Every entry in this file is a machine-learned estimate of what the listed functional would return, not a calculated or measured result. Some random noise has been added.

Estimated r²SCAN dopant segregation energy (best interface site relative to the semiconductor interior, negative if the interface is preferred) for a substitutional indium atom at the interface of SiGe(100) with an overlayer of ScIn$_3$ (remark: an idealized interface): about -1.55 eV.
The estimated r²SCAN data give the interfacial segregation energy (energy at the preferred interface site, taking the semiconductor interior as zero) for an interface between amorphous La$_2$O$_3$ and Si(100) containing the H_i defect (remark: an idealized interface; a learned potential made the glass) as -0.9 eV.
Applied to Au substituting for Ga complexed with In substituting for Ga in gallium(III) antimonide-I, estimated HSE06 gives the binding energy (> 0 is attractive) for neutral defects as 0.3 eV.
When substitutional silicon on the Ge site at the interface that Ge(100) forms with amorphous Ti$_{0.8}$Zr$_{0.2}$O$_2$ (remark: an idealized interface; a learned potential made the glass) is treated with estimated r²SCAN, the bulk-to-interface transfer energy (dopant energy at the best interface site minus that in the semiconductor) is -1.69 eV.
In estimated r²SCAN, the relaxed adhesion energy (work per area to split the interface, minimized over which surface keeps the impurity) associated with W$_2$B(101) covered first with an amount of oxygen equivalent to 0.88 ML and then with AgMg(110) (remark: not checked against measurements) is 2.28 J/m².
System: the interface between Pd(001) and bixbyite-type In$_2$O$_3$(110) containing 2.8 oxygen atoms per square nanometre (remark: this method failed a lab check: a work of adhesion's change between two substrates); functional: estimated r2SCAN+rVV10; relaxed separation work (lower of the values for leaving the impurity on the film or on the substrate): 1.3 J/m².
